These calculated values have been blurred a little, so none is exact

Calculations on Ta on Hf's site next to interstitial H in HfZrO4 (Pc) (an ordered alloy) with approximate hybrid DFT (HSE06) (remark: some electrons of Ta_Hf–H_i(-3) may be the host's own; some electrons of Ta_Hf–H_i(-5) may be the host's own; Ta_Hf–H_i(-5) may not be converged) yield a (3-/5-) CTL below the CBM of 0.45 eV.

Calculations on the As–Ga complex (As(Ge)–Ga(Ge)) in Ge with approximate hybrid DFT (HSE06) yield an E_bind for (As(Ge)–Ga(Ge)) (q = 0) formed from As(Ge) (q = +1) + Ga(Ge) (q = -1) (> 0 is attractive) of 0.57 eV.

Calculations on diffusion of the Zr(Hf)-Vac(Hf) complex in monoclinic HfO₂ (4- charge state) with approximate DFT (r2SCAN) yield a migration barrier along [0 0 1] of 3.13 eV.

Calculations on the Sc–N complex (Sc(Al)–Nᵢ) in AlN with approximate hybrid DFT (HSE06) yield a (2+/+) CTL below the CBM of 4.9 eV.

With approximate hybrid DFT (HSE06), we obtain for the Si–Y complex (Si(Al)–Y(Al)) in alpha-Al₂O₃ (R3̄c) (remark: Si_Al–Y_Al(-3) may not be converged; some electrons of Si_Al–Y_Al(-3) may be the host's own; some electrons of Si_Al(-3) may be the host's own) an E_bind for (Si(Al)–Y(Al)) (q = -3) formed from Si(Al) (q = -3) + Y(Al) (q = 0) (> 0 is attractive) of 1.02 eV.

Calculations on N migration by the vacancy mechanism in GaAs (F-43m) (zinc-blende, on As's site, paired with a vacancy of As, charge -1) with approximate DFT (r2SCAN) (remark: The lowest form's or the saddle's largest moves, in the smaller cell and then in HSE06, add up to over 0.8 Å, so HSE06's value is less sure) yield a 3D migration barrier of 2.13 eV.

With approximate DFT (r2SCAN), we obtain for Hfᵢ migration in 4H-SiC (4+ charge state) a migration energy in the (0 0 1) plane of 2.7 eV.

Calculations on the Ge–Ta complex (Ge(Zr)–Ta(Zr)) in monoclinic ZrO₂ with approximate hybrid DFT (HSE06) yield an E_bind for (Ge(Zr)–Ta(Zr)) (q = +2) formed from Ge(Zr) (q = +1) + Ta(Zr) (q = +1) (> 0 is attractive) of -0.06 eV.

Calculations on the Si–Si complex (Si(Ga)–Si(Ga)) in InGaZnO₄ (P2/m) (modeled as an ordered alloy) with approximate hybrid DFT (HSE06) yield an E_bind for neutral pair from neutral constituents (> 0 is attractive) of 0.53 eV.

With approximate hybrid DFT (HSE06), we obtain for In on Ga's site next to interstitial Be in wurtzite GaN (P63mc) an E_bind for Fermi level at the conduction band minimum (> 0 is attractive) of 0.27 eV.

Calculations on Al on Sc's site next to F on O's site in cubic Sc2O3 (Ia-3) with approximate hybrid DFT (HSE06) yield an E_bind for (Al(Sc)–F(O)) (q = 0) formed from Al(Sc) (q = 0) + F(O) (q = 0) (> 0 is attractive) of -0.08 eV.

With approximate hybrid DFT (HSE06), we obtain for the F–vacancy complex (F(O)–Vac(Ga)) in beta-Ga₂O₃ (C2/m) a (0/-) CTL above the VBM of 1.37 eV.

With approximate hybrid DFT (HSE06), we obtain for the Ga–Mg complex (Ga(Si)–Mg(Si)) in quartz (SiO₂) (P3₂21) (remark: the host may rearrange around Mg_Si(0)) an E_bind for (Ga(Si)–Mg(Si)) (q = -1) formed from Ga(Si) (q = -1) + Mg(Si) (q = 0) (> 0 is attractive) of 1.18 eV.

Calculations on a vacancy of Te next to interstitial H in ZnTe (F-43m) with approximate hybrid DFT (HSE06) (remark: the host may rearrange around v_Te–H_i(-1); v_Te–H_i can rearrange into a lower defect; v_Te can rearrange into a lower defect) yield an E_bind for (Vac(Te)–Hᵢ) (q = -1) formed from Vac(Te) (q = 0) + Hᵢ (q = -1) (> 0 is attractive) of 1.38 eV.

Calculations on Pᵢ migration in zinc-blende BAs (1- charge state) with approximate DFT (r2SCAN) yield a 3D migration barrier of 1.74 eV.

With approximate hybrid DFT (HSE06), we obtain for the C–vacancy complex (C(B)–Vac(B)) in c-BN a (0/-) CTL above the VBM of 2.36 eV.

Calculations on the O–vacancy complex (O(S)–Vac(W)) in tungstenite (WS₂) (P6₃/mmc) with approximate hybrid DFT (HSE06) (remark: O_S–v_W(-3) may not be converged) yield a (2-/3-) CTL above the VBM of 1.37 eV.